Estimates for ideal, clean interfaces

surrogate r2SCAN+rVV10 run on hexagonal close-packed Os(0001) with a face-centered cubic Ag(100) overlayer finished: work of separation = 3.14 J/m²
surrogate r2SCAN+rVV10 run on rhombohedral ZnTiO3(10-14) with a γ-Sr2GeSe4(100) overlayer finished: work of separation = 0.61 J/m²
surrogate r2SCAN+rVV10 run on tetragonal YPO4(100) with a tetragonal CoPt(101) overlayer (remark: this method failed a lab check: work of separation) finished: work of separation = 0.65 J/m²
surrogate r2SCAN+rVV10 run on P42/nmc HfO2(001) on F-43m GaSb(110) finished: work of separation = 0.51 J/m²
surrogate r2SCAN+rVV10 run on orthorhombic SiSe2(110) with a trigonal Ta2C(10-10) overlayer (remark: this method failed a lab check: work of separation) finished: work of separation = 1.87 J/m²
surrogate r2SCAN+rVV10 run on Ccce AuSn4(001) on Fm-3m Co2MnSi(111) finished: work of separation = 3.14 J/m²
surrogate r2SCAN+rVV10 run on CuPd(110) coating on Ti-ended TiB2(0001) (remark: this method has passed no lab check, and failed one on pairs that react) finished: work of separation = 4.93 J/m²
surrogate r2SCAN+rVV10 run on Ga(010) coating on Ta2O5(110) (remark: this method failed a lab check: a work of adhesion's change between two substrates) finished: work of separation = 0.91 J/m²